Surrogate-model predictions

Calculations on Sn on Hf's site next to interstitial Hf in monoclinic HfO2 in P21/c with ML-estimated DFT-HSE06 (remark: shallow levels aren't counted) yield a transition level above valence band (+2/0) of 4.14 eV.